Estimates, from a fitted model

Each compound, then its ML-estimated Debye temperature [kelvin]
MoP0.2Te1.8 | 199
PrZrTaMoI (#229) | 207
La0.99Ce0.01 | 143
Mg2Zn9Te11 | 214
CoGeSb | 369
NdFe4Co4Ge4 | 377
NiBi2 | 158
EuCrCd | 198